Estimates, from a fitted model

Table. ML-estimated highest phonon frequency [wavenumbers].
RbFe(SeO4)2: 950
N0.893Pd0.047Zr: 550
CeMg2Pd (Pnma): 260
Co4C3 (No. 166): 790
K2PdN2 (P-3m1): 1100
FeH2SrO2F3: 2000
GePdF6: 640
RbSn8: 160
LiMnP (No. 216): 390
RbPdC2: 2200
HHg2PO5: 2300
K2LiSc0.98Cr0.02F6: 530
SrV2C2O9 (No. 62): 1600
KSc(GeO3)2: 910
YOI: 520
MnVS4: 440
GeK1.8Na0.2O4Zn: 810
Co4Sb2O9 (No. 165): 720
HReO4: 1900
SeNO4: 1400
HoP0.3As0.7O4: 980
NaCd4Sb3: 160
Gd6Mg3Zr3H2O19: 1000
GaZn0.01Cu0.99O2 (No. 166): 730